Formula & Theory & Remark & Formation energy [eV/atom] \\
\hline
amorphous As56Al44 oxide & ML-DFT (r2SCAN) & a learned potential made the glass & -2.43 \\
a-Si0.81Sr0.11Ta0.08O1.93 & ML-DFT (r2SCAN) & a learned potential made the glass & -2.97 \\
a-Ge0.3Se0.42S0.28 & ML-r2SCAN+D3 & a learned potential made the glass & -0.19 \\
a-TaYGaOxNy (Ta:Y:Ga = 47:28:25, O:N = 80:20) & ML-DFT (r2SCAN) & a learned potential made the glass & -2.60 \\
amorphous Si76Ti24 oxide & ML-DFT (r2SCAN) & a learned potential made the glass & -2.94 \\
a-As0.19Sb0.34Te0.37Se0.1 & ML-r2SCAN+D3 & a learned potential made the glass & 0.01 \\
amorphous As25Ge8Se67 & ML-r2SCAN+D3 & a learned potential made the glass & -0.05 \\
a-Si0.85Sc0.15O1.925 & ML-DFT (r2SCAN) & a learned potential made the glass & -3.00 \\